Approximate values from a learned model for known or invented materials (not first-principles results):

Crystal & Space group & System & Method & Remark & Result \\
\hline
Y3Cu2Ga3 & Cmcm & (190) surface & ML-r2SCAN & - & surface energy per unit area 1.24 J/m^2 \\
Ta$_{2}$TiP$_{3}$Ru$_{6}$ & #63 & - & ML-r2SCAN & - & plasma frequency ω$_{p}$ 2.52 eV \\
Ti$_{4}$Li$_{2}$C$_{5}$ (10-10) surface & #164 & - & ML-RPBE & - & E$_{ads}$(Cl) from RPBE -2.10 eV \\
interface of β-Ga$_{1.25}$Al$_{0.75}$O$_{3}$ with β-LuScO$_{3}$ grown on β-Al$_{0.25}$Ga$_{1.75}$O$_{3}$(010) & - & - & an ML model of a dielectric-dependent hybrid + spin-orbit coupling & this method failed a lab check & conduction-band edge of β-LuScO$_{3}$ above that of β-Al$_{0.75}$Ga$_{1.25}$O$_{3}$ 1.26 eV \\
interface of In$_{0.3125}$Ga$_{0.6875}$As$_{0.3125}$Sb$_{0.6875}$ with GaSb$_{0.6875}$As$_{0.3125}$ grown on InP(001) & - & - & ML-HSE06 + spin-orbit coupling & this method failed a lab check & valence-band edge of In$_{0.3125}$Ga$_{0.6875}$As$_{0.3125}$Sb$_{0.6875}$ above that of GaAs$_{0.3125}$Sb$_{0.6875}$ 0.13 eV \\
NbNiSbO$_{6}$ & #102 & - & ML-r²SCAN+U & - & estimated band gap 2.72 eV \\
Th$_{2}$YCN$_{2}$ (10-12) surface & #164 & - & ML-r2SCAN & - & workfunction 2.03 eV \\
ZnCu$_{2}$RhSc$_{4}$ (11-23) surface & #166 & - & an ML model of the study of adsorption in HSE06+D4 (starting from r²SCAN's structures) & - & adsorption energy E$_{ads}$ of CO calculated using HSE06 with the D4 dispersion correction -2.56 eV \\
Ag$_{5}$Pd$_{3}$ & #65 & - & ML-r2SCAN & - & incompressibility 132 GPa \\
CuSrO$_{2}$ & #123 & - & ML-r2SCAN & - & direction-averaged coefficient of linear thermal expansion (CLTE) at 300 K 13.2 ppm/K \\
Al$_{2}$BeZnNb$_{2}$ (010) surface & #63 & - & ML-r2SCAN & - & workfunction 4.36 eV \\
SrNaF$_{3}$ & #221 & - & ML-r2SCAN & - & hole effective mass 2.84 mₑ \\
Ba10Ca2Zn3W5O30 & Immm & at 300 K & ML-r²SCAN+U & - & lattice contribution to thermal conductivity in the isotopically pure limit 2.04 W m⁻¹ K⁻¹ \\
TaSb2 & C2/m & (10-1) surface & ML-PBEsol & - & workfunction 4.86 eV \\
ZnAg$_{2}$SiS$_{4}$ & #33 & - & ML-r²SCAN+rVV10 & - & estimated band gap 2.18 eV \\
AlGaN$_{2}$ (0001) contacted by Ti$_{3}$Cu$_{4}$ & - & - & ML-r²SCAN with HSE06 band edges & this method failed a lab check & electron Schottky barrier 1.19 eV \\
Lu4Zr2Ge3Ru8W9 & R-3m & - & ML-r2SCAN & - & plasma frequency ω$_{p}$ 2.38 eV \\
SrTiO3–BiAl0.75Sc0.25O3 heterointerface, (001) orientation, at the in-plane lattice constant of BiAl0.75Sc0.25O3 & - & - & an ML model of a dielectric-dependent hybrid + spin-orbit coupling & this method failed a lab check & valence-band edge of SrTiO$_{3}$ above that of BiAl$_{0.75}$Sc$_{0.25}$O$_{3}$ -0.77 eV \\
W$_{2}$NdPrN$_{6}$ (21-31) surface & #146 & - & ML-r2SCAN & - & surface energy per unit area 1.54 J/m^2 \\
amorphous Si$_{0.65}$Y$_{0.25}$B$_{0.1}$O$_{1.825}$ & - & - & ML-r²SCAN with HSE06's shift & a learned potential made the glass; this method failed a lab check & estimated Tauc bandgap E$_{g}$ 6.62 eV \\
Pnma Ca2Si(100) on Pbam Ca2SnO4(010) & - & - & ML-r²SCAN+rVV10 & this method failed a lab check & ideal work of separation 2.46 J/m^2 \\
Na9NiAu3Cl6O2 & P-1 & - & ML-r2SCAN & - & hole effective mass 4.5 mₑ \\
Pd$_{24}$In$_{7}$Zn & #194 & - & ML-r2SCAN & - & plasma frequency ω$_{p}$ 3.79 eV \\
C$_{10}$H$_{20}$ClNO$_{3}$ & #9 & - & ML-HSE06 & - & estimated band gap 6.65 eV \\
two-layer PdTe & - & - & ML-r²SCAN+rVV10 & this method failed a lab check & W$_{sep}$ 0.761 J/m^2 \\
Fe$_{5}$TaTi$_{6}$ & #71 & - & ML-r2SCAN & - & plasma frequency ω$_{p}$ 3.99 eV \\
ZrSr$_{2}$O$_{4}$ & #55 & antisite Zr on the Sr sublattice, optimal growth conditions for forming the defect & ML-r²SCAN with HSE06 band edges & further charges may be stable & energy of defect formation with the Fermi level at the gap centre -2.09 eV \\
RbAlPo3F16 & Pnma & - & ML-r2SCAN & without LO-TO splitting & maximum zone-center phonon frequency (no LO-TO splitting) 655 1/cm \\
Tl(0001) on BaSO4(100) (baryte structure) & - & - & ML-r²SCAN+rVV10 & this method failed a lab check & ideal work of separation 0.30 J/m^2 \\
Na$_{6}$La$_{3}$Sr$_{4}$Ba$_{2}$N$_{18}$ & #71 & - & ML-r2SCAN & - & incompressibility 57 GPa \\
amorphous Zn$_{0.44}$Sn$_{0.36}$Si$_{0.14}$Ga$_{0.06}$O$_{1.53}$ & - & - & ML-r²SCAN+rVV10 & a learned potential made the glass & tensile modulus 105 GPa \\
Cd$_{2}$MgTe$_{3}$ & #9 & Ga substitutional on Mg & ML-r²SCAN+rVV10 with HSE06 band edges & further charges may be stable & charge-state transition level (0/−) referenced to the VBM 1.88 eV \\